Approximate values: calculated results with some random noise added.

Checked the approximate HSE06+SOC band offset VBM(Ge) − VBM(In₀.₆₂₅Ga₀.₃₇₅P) for a Ge/Ga₀.₃₇₅In₀.₆₂₅P heterostructure (substrate: Ge(110)) and got 0.8 eV.
In the case of PbSnO3/AgTaO3 on PrScO3(001), the band offset VBM(PbSnO₃) − VBM(AgTaO₃) from approximate dielectric-dependent hybrid+SOC is -0.37 eV.
Next is an Al₀.₈₇₅In₀.₁₂₅N/Ga₀.₉₃₇₅Al₀.₀₆₂₅N heterostructure (substrate: GaN(0001)) (remark: this method failed a lab check: barrier for holes), where approximate HSE06+SOC puts the band offset VBM(In₀.₁₂₅Al₀.₈₇₅N) − VBM(Al₀.₀₆₂₅Ga₀.₉₃₇₅N) at -0.5 eV.
Note that the approximate dielectric-dependent hybrid+SOC band offset VBM(SrTiO₃) − VBM(KNbO₃) for SrTiO3/KNbO3 on SrTiO3(001) is about 0.30 eV.
Q: What is the approximate HSE06+SOC band offset VBM(GaP₀.₁₈₇₅Sb₀.₈₁₂₅) − VBM(InAs) for a GaSb₀.₈₁₂₅P₀.₁₈₇₅/InAs heterostructure (substrate: GaP₀.₁₈₇₅Sb₀.₈₁₂₅(110))? A: about 0.66 eV.
Going by approximate dielectric-dependent hybrid+SOC, the band offset VBM(K₀.₅Na₀.₅Ta₀.₇₅Nb₀.₂₅O₃) − VBM(LaAl₀.₇₅Sc₀.₂₅O₃) for a K₀.₅Na₀.₅Ta₀.₇₅Nb₀.₂₅O₃/LaSc₀.₂₅Al₀.₇₅O₃ heterostructure (substrate: K₀.₅Na₀.₅Ta₀.₇₅Nb₀.₂₅O₃(001)) should be -0.01 eV.
For the band offset VBM(β-Al₀.₇₅In₀.₂₅GaO₃) − VBM(β-AlGaO₃) for a β-In₀.₂₅Al₀.₇₅GaO₃/β-AlGaO₃ heterostructure (substrate: β-Al₀.₇₅In₀.₂₅GaO₃(−201)) (remark: this method failed a lab check: barrier for holes), the approximate dielectric-dependent hybrid+SOC value is about 0.14 eV.
This section concerns a Mg₀.₇₅Zn₀.₂₅Se/ZnTe₀.₆₈₇₅S₀.₃₁₂₅ heterostructure (substrate: InP(001)), whose band offset VBM(Zn₀.₂₅Mg₀.₇₅Se) − VBM(ZnS₀.₃₁₂₅Te₀.₆₈₇₅) in approximate HSE06+SOC is about -1.49 eV.
